Surrogate-model predictions

{"compound": "CoAl (110)/Sr-terminated SrHfO₃ (101) interface", "method": "ML-predicted r2SCAN+rVV10", "remark": "this method failed a lab check: a work of adhesion's change between two substrates", "work of separation (WoS) [J/m^2]": 1.24}
{"compound": "RhSi (111) on top of Ta₂GaC (0001)", "method": "ML-predicted r2SCAN+rVV10", "work of interfacial separation [J/m^2]": 4.79}
{"compound": "Ta₃Al₂C (100) on top of NaI (100)", "method": "ML-predicted r2SCAN+rVV10", "remark": "this method failed a lab check: work of separation", "work of interfacial separation [J/m^2]": 0.67}
{"compound": "cubic C (100) on top of CaPdF₆ (11-20)", "method": "ML-predicted r2SCAN+rVV10", "work of interfacial separation [J/m^2]": 2.03}
{"compound": "Re (10-11) on top of HfS₂ (0001)", "method": "ML-predicted r2SCAN+rVV10", "remark": "this method failed a lab check: work of separation", "work of interfacial separation [J/m^2]": 1.34}
{"compound": "MnGa (001) on top of TbMg (110)", "method": "ML-predicted r2SCAN+rVV10", "work of interfacial separation [J/m^2]": 2.57}
{"compound": "Pm-3m MgAu(100) on P-3m1 SrMg2Sb2(10-11)", "method": "ML-predicted r2SCAN+rVV10", "remark": "this method failed a lab check: work of separation", "work of interfacial separation [J/m^2]": 1.14}
{"compound": "LiTl (110) on top of PtS (101)", "method": "ML-predicted r2SCAN+rVV10", "remark": "this method failed a lab check: work of separation", "work of interfacial separation [J/m^2]": 1.89}
{"compound": "RbLaO₂ (10-14) on top of Er₂O₂Se (0001)", "method": "ML-predicted r2SCAN+rVV10", "work of interfacial separation [J/m^2]": 0.81}
{"compound": "Ti₅Si₃ (0001) on top of K₃OI (100)", "method": "ML-predicted r2SCAN+rVV10", "remark": "this method failed a lab check: work of separation", "work of interfacial separation [J/m^2]": 1.87}
{"compound": "LaGa₂ (10-12) on top of CuAl (11-2)", "method": "ML-predicted r2SCAN+rVV10", "work of interfacial separation [J/m^2]": 2.26}
{"compound": "Cu (111) on top of Ti₃O (10-11)", "method": "ML-predicted r2SCAN+rVV10", "work of interfacial separation [J/m^2]": 3.37}
{"compound": "P-6m2 LiPd(0001) on I4/mcm Ta2Si(112)", "method": "ML-predicted r2SCAN+rVV10", "work of interfacial separation [J/m^2]": 3.7}
{"compound": "Ag (111) on top of LiI (111)", "method": "ML-predicted r2SCAN+rVV10", "remark": "this method failed a lab check: work of separation", "work of interfacial separation [J/m^2]": 0.45}
{"compound": "CaH₂ (011) on top of Ba₃Nb₂O₈ (01-12)", "method": "ML-predicted r2SCAN+rVV10", "work of interfacial separation [J/m^2]": 0.98}
{"compound": "Hf₃AlN (001) on top of Pd₃Sn (111)", "method": "ML-predicted r2SCAN+rVV10", "work of interfacial separation [J/m^2]": 3.39}
{"compound": "cubic ZrO₂ (111) on top of CrGeTe₃ (0001)", "method": "ML-predicted r2SCAN+rVV10", "work of interfacial separation [J/m^2]": 0.29}
{"compound": "Hf (10-11) on top of SnO₂ (101)", "method": "ML-predicted r2SCAN+rVV10", "remark": "this method failed a lab check: work of separation", "work of interfacial separation [J/m^2]": 6.1}
{"compound": "Ta (100) on top of Cr (100)", "method": "ML-predicted r2SCAN+rVV10", "work of interfacial separation [J/m^2]": 3.44}
{"compound": "I4/mcm Fe2B(001) on I4/m Nb5Te4(110)", "method": "ML-predicted r2SCAN+rVV10", "work of interfacial separation [J/m^2]": 2}
{"compound": "CrO₂ (100) on top of Rh (110)", "method": "ML-predicted r2SCAN+rVV10", "work of interfacial separation [J/m^2]": 2.21}
{"compound": "PtCoO₂ (0001) on top of TiRu (110)", "method": "ML-predicted r2SCAN+rVV10", "work of interfacial separation [J/m^2]": 6.96}
{"compound": "Na (100) on top of CaMg₂As₂ (10-11)", "method": "ML-predicted r2SCAN+rVV10", "remark": "this method failed a lab check: work of separation", "work of interfacial separation [J/m^2]": 0.51}
{"compound": "NiGe (011) on top of Au (111)", "method": "ML-predicted r2SCAN+rVV10", "work of interfacial separation [J/m^2]": 2.05}
{"compound": "VB₂ (10-12) on top of CuRhO₂ (10-11)", "method": "ML-predicted r2SCAN+rVV10", "remark": "this method failed a lab check: work of separation", "work of interfacial separation [J/m^2]": 3.91}
{"compound": "Hf₃AlN (001) on top of Zr (0001)", "method": "ML-predicted r2SCAN+rVV10", "work of interfacial separation [J/m^2]": 3.89}
{"compound": "Rh (111)/Ti-terminated Ti₂SnC (0001) interface", "method": "ML-predicted r2SCAN+rVV10", "remark": "this method has passed no lab check, and failed one on pairs that react", "work of separation (WoS) [J/m^2]": 5.86}
{"compound": "Fm-3m ZrN(100) on P6/mmm ScB2(10-11)", "method": "ML-predicted r2SCAN+rVV10", "work of interfacial separation [J/m^2]": 1.97}
{"compound": "Ti₂C (100) on top of Fe (100)", "method": "ML-predicted r2SCAN+rVV10", "work of interfacial separation [J/m^2]": 3.61}
{"compound": "Pnnm Pd2B(110) on P21/m V2O5(001)", "method": "ML-predicted r2SCAN+rVV10", "remark": "this method failed a lab check: work of separation", "work of interfacial separation [J/m^2]": 0.93}
{"compound": "F-43m AgI(110) on C2/m Sc2Si2O7(010)", "method": "ML-predicted r2SCAN+rVV10", "work of interfacial separation [J/m^2]": 0.62}
{"compound": "NbAs (001) on top of CaAg (010)", "method": "ML-predicted r2SCAN+rVV10", "work of interfacial separation [J/m^2]": 2.05}